compound & method & remark & ΔV_T [V] \\
\hline
a-SiO2/a-HfO2 heterostructure with a ternary oxide interlayer of 75 cation% Sr and 25 cation% Mg & ML-r²SCAN & a learned potential made the glass; this method failed a lab check; the HfO2 is largely crystalline & -1.007 \\